This document contains no calculations or measurements, only machine-learned estimates of what each named method would give. Some random noise has been added.

When the interface between CuAu(101) and tetragonal zirconia-type HfO2(101) containing 1.0e15 Cl atoms per square centimetre (remark: not checked against measurements) is treated with estimated r2SCAN, the relaxed work of adhesion is 0.34 J/m2.
Method: estimated HSE06; property: overall cluster binding energy (all species neutral, positive when more stable than the fully separated parts); structure: a cluster of two Si and two As substituted next to a vacancy in germanium; value: 2.92 eV.
Here the association energy (energy released on pairing, with all species neutral) for an adsorbed Li atom immediately neighbouring an extra O atom on the monolayer in monolayer MoS2 is given by estimated HSE06 as 2.1 eV.
Applied to the Cr/Si(111) interface with an interstitial vanadium atom (remark: an idealized interface), estimated r2SCAN gives the segregation energy as -3.24 eV.
The binding energy (neutral pair relative to its separate neutral parts, positive if bound) that estimated HSE06 assigns to Zn occupying one Si site with Fe substituting for Si as its nearest neighbour in SiGe is 0.6 eV.
Property: work of separation after relaxation; system: Ti(0001) bonded to orthorhombic perovskite-type LaScO3(010) with C at a coverage of 0.54 ML in between (remark: this method failed a lab check: a work of adhesion's change between two substrates); estimated r2SCAN+rVV10 value: 2.8 J/m².
Turning to the first-neighbour pair formed by Ba at a site normally held by Ga and the Sb_As substitutional defect in zinc-blende GaAs, the estimated HSE06 pair binding energy (energy of the isolated neutral defects minus that of the neutral pair) amounts to -0.15 eV.
Going by estimated HSE06, the binding energy (separated minus paired, all defects neutral) for the Pt interstitial directly beside the Na-on-Ti substitution in SrTiO3 should be 4.70 eV.
The dopant segregation energy (best interface site relative to the semiconductor interior, negative if the interface is preferred) obtained with estimated r2SCAN for C at an interstitial site at the interface of Rh2Sn on Si(111) (remark: an idealized interface) is -1.7 eV.
Going by estimated HSE06, the neutral-pair binding energy (positive when the pair is more stable than its separate neutral parts) for the 1NN complex of one Na atom in place of a host Ge atom with a single In atom replacing Si in SiGe should be 0.7 eV.
The predicted interstitial binding energy (relative to the existing neutral cluster and a distant neutral interstitial, positive if bound) for Si containing the S_i defect attached to a complex of one vacancy and four Ge on adjoining lattice sites, using estimated HSE06, is about 4.6 eV.
[estimated r2SCAN] The relaxed interfacial work of separation for Al(111) on antifluorite-type Li2O(111) with C impurities at 3.2e14 cm⁻² between them (remark: not checked against measurements) is about 0.5 J/m².
If you need the dopant segregation energy for the Ta5Si3/Si(111) heterointerface hosting one Sn atom in place of a host Si atom (remark: an idealized interface), estimated r2SCAN gives -0.20 eV.
Next is As occupying one O site directly beside a single Mn interstitial in α-Al2O3, where estimated HSE06 puts the neutral-pair binding energy (positive when the pair is more stable than its separate neutral parts) at 4.7 eV.
According to estimated r2SCAN+rVV10, the relaxed film-substrate work of separation for the interface between Ga(010) and TaB(111) (CrB structure) containing a sheet density of 6.8e14 H atoms per cm² (remark: this method has passed no lab check, and failed one on pairs that react) equals about 1.99 J/m2.
The relaxed interfacial work of separation for the Ta(110)-on-Al2O3(11-20) (corundum structure) interface carrying F at 0.40 monolayer coverage (remark: this method failed a lab check: a work of adhesion's change between two substrates), according to estimated r2SCAN+rVV10, is 2.38 J/m2.
For a system consisting of the Al_Si substitutional defect at the plane of contact between W and Si(001) (remark: an idealized interface), the estimated r2SCAN dopant segregation energy (best interface site relative to the semiconductor interior, negative if the interface is preferred) is -1.3 eV.
